Every entry in this file is a machine-learned estimate of what the listed functional would return, not a calculated or measured result. Some random noise has been added.

The energy of segregation (dopant at the optimal interface site minus dopant in the semiconductor) obtained with ML-r2SCAN for As occupying one Si site in the interfacial region of Ru/Si(110) (remark: an idealized interface) is about -0.7 eV.
At the ML-r2SCAN level, the segregation energy (best interface site versus semiconductor bulk, negative values favour pile-up) for an interface between RhSi and Ge(001) containing one Cr atom in an interstitial position (remark: an idealized interface) is -1.82 eV.
System: an interstitial Zn atom at the Ge(111) face beneath a layer of Lu3Si5 (AlB2 type with ordered vacancies) (remark: an idealized interface); functional: ML-r2SCAN; segregation energy (dopant energy at the best interface site minus that inside the semiconductor): -1.86 eV.
The ML-r2SCAN number for the segregation energy (dopant energy at the best interface site minus that inside the semiconductor) of substitutional B on the Si site at the interface of SiGe(110) with an overlayer of Ni (fcc) (remark: an idealized interface) is -0.6 eV.
The ML-r2SCAN data give the dopant segregation energy (positive if the dopant prefers the semiconductor interior to every interface site) for a single Pd interstitial at the buried interface of HfSi2-covered Ge(001) (remark: an idealized interface) as about -2.17 eV.
Note that the ML-r2SCAN interface segregation energy (lowest-energy interface site minus semiconductor bulk site) for the Mo_i defect at the plane of contact between WP2 and Si(111) (remark: an idealized interface) is -2.5 eV.
Property: bulk-to-interface transfer energy (dopant energy at the best interface site minus that in the semiconductor); system: a single Te atom replacing Si at an interface site in the Au2Ga/Si(110) stack (remark: an idealized interface); ML-r2SCAN value: -2.0 eV.
Method: ML-r2SCAN; property: segregation energy (best interface site versus semiconductor bulk, negative values favour pile-up); structure: Pd at an interstitial site at the Ge(001) face beneath a layer of TaPd3 (remark: an idealized interface); value: about -1.2 eV.
The ML-r2SCAN data give the segregation energy (final minus initial energy as the dopant leaves the semiconductor interior for the best interface site) for the LaIr2 (relaxed from COD 2310884)/Si(110) heterointerface hosting the Sb_Si substitutional defect (remark: an idealized interface) as -1.1 eV.
